Calculated results with some random noise added

Q: What does approximate HSE06 give for a complex of the Si_Al substitutional defect and Li substituting for Al at nearest-neighbour separation in wurtzite AlN?
A: The E_C − ε(0/-1) is 4.72 eV.